Estimated by a model fitted to DFT

{"compound": "bixbyite In2O3", "system": "complex of a single N atom replacing O and interstitial Cu at nearest-neighbour separation", "method": "ML-predicted HSE06", "remark": "shallow levels aren't counted", "energy of the +2/+1 transition below the conduction band bottom [eV]": 1.41}
{"compound": "rutile GeO2", "space_group": "P42/mnm", "system": "first-neighbour pair formed by the Cu_i defect and Mg occupying one Ge site", "method": "ML-HSE06", "remark": "shallow levels aren't counted", "transition level below conduction band (0/-1) [eV]": 0.93}
{"compound": "3C-SiC", "system": "vanadium dopant on a C site neighboring a Sn dopant on a Si site", "method": "estimated HSE06", "remark": "shallow levels aren't counted", "(0/+) thermodynamic transition level below the conduction band edge [eV]": 0.4}
{"compound": "β-Ga2O3", "system": "complex of indium in place of one gallium atom and an extra, interstitial iron atom", "method": "ML-HSE06", "remark": "shallow levels aren't counted", "E_C − ε(+1/0) [eV]": 0.49}
{"compound": "periclase (MgO)", "system": "Ba on Mg's site next to interstitial H", "method": "surrogate HSE06", "remark": "shallow levels aren't counted", "+1/-1 thermodynamic level below the CBM [eV]": 1.65}
{"compound": "monoclinic ZrO2", "space_group": "P21/c", "system": "nearest-neighbor pair of substitutional S on the O sublattice and a P_Zr substitution", "method": "surrogate HSE06", "remark": "shallow levels aren't counted", "transition level below conduction band (+7/+5) [eV]": 4.61}
{"compound": "hexagonal La2O3", "system": "complex of Nb substituting for La and substitutional Sc on the La sublattice", "method": "ML-predicted HSE06", "remark": "shallow levels aren't counted", "ε(+3/+2) measured down from the conduction band edge [eV]": 4.95}
{"compound": "alpha-quartz SiO2", "system": "C atom occupying a Si site next to Zn substituting for Si", "method": "ML-estimated HSE06", "remark": "shallow levels aren't counted", "transition level below conduction band (-1/-2) [eV]": 4.58}
{"compound": "CaF2", "space_group": "Fm-3m", "system": "nearest-neighbor pair of a nitrogen interstitial and zinc at a calcium site", "method": "ML-HSE06", "remark": "shallow levels aren't counted", "+3/+2 thermodynamic level below the CBM [eV]": 8.41}
{"compound": "bixbyite Y2O3", "system": "Si on the Y site paired with an extra, interstitial Co atom", "method": "surrogate HSE06", "remark": "shallow levels aren't counted", "energy of the -1/-2 transition below the conduction band bottom [eV]": 0.71}
{"compound": "Hf0.5Zr0.5O2 in hafnia's polar orthorhombic form, with Hf and Zr in alternate (001) planes", "system": "Fe on Zr's site next to N on O's site", "method": "ML-predicted HSE06", "remark": "shallow levels aren't counted", "distance of the +2/+1 level below the conduction band [eV]": 3.58}
{"compound": "bulk hexagonal BN", "system": "C_B-Nb_B complex", "method": "ML-predicted HSE06", "remark": "shallow levels aren't counted", "energy of the +1/0 transition below the conduction band bottom [eV]": 2.01}